These calculated values have been blurred a little, so none is exact.

Approximate HSE06 + SOC | InₓAl₁₋ₓP (x = 0.375)/InₓAl₁₋ₓAs (x = 0.0625) on a (001) GaAs substrate | VBO (In₀.₃₇₅Al₀.₆₂₅P − In₀.₀₆₂₅Al₀.₉₃₇₅As) | about -0.30 eV
In the approximate HSE06 + SOC description of Hg₀.₃₁₂₅Zn₀.₆₈₇₅S₀.₆₂₅Se₀.₃₇₅/ZnSe₁₋ₓTeₓ (x = 0.125) on a (001) GaAs substrate, the VBO (Hg₀.₃₁₂₅Zn₀.₆₈₇₅S₀.₆₂₅Se₀.₃₇₅ − ZnSe₀.₈₇₅Te₀.₁₂₅) is about -0.32 eV.
In this work, the VBO (In₀.₅Al₀.₅As₀.₄₃₇₅P₀.₅₆₂₅ − In₀.₃₁₂₅Ga₀.₆₈₇₅As₀.₈₇₅P₀.₁₂₅) for In0.5Al0.5As0.4375P0.5625/In0.3125Ga0.6875As0.875P0.125 on InP(001) at the approximate HSE06 + SOC level is about -0.41 eV.
System: Al0.8125Ga0.1875Sb/InAs0.8125Sb0.1875 on InAs0.8125Sb0.1875(001); functional: approximate HSE06 + SOC; VBO (Al₀.₈₁₂₅Ga₀.₁₈₇₅Sb − InAs₀.₈₁₂₅Sb₀.₁₈₇₅): about -0.01 eV.
Within the approximate HSE06 + SOC approximation, the VBO (GaP − AlAs₀.₄₃₇₅P₀.₅₆₂₅) for GaP/AlAs0.4375P0.5625 on AlP(001) takes the value 0.40 eV.
At the approximate HSE06 + SOC level, the VBO (In₀.₆₂₅Al₀.₃₇₅P − ZnSe) for InₓAl₁₋ₓP (x = 0.625)/ZnSe on a (110) GaAs substrate is 0.3 eV.
With exchange and correlation described by approximate HSE06 + SOC, the VBO (Al₀.₁₂₅Ga₀.₈₇₅Sb − AlSb) for Al0.125Ga0.875Sb/AlSb on Al0.75Ga0.25Sb(001) is 0.45 eV.
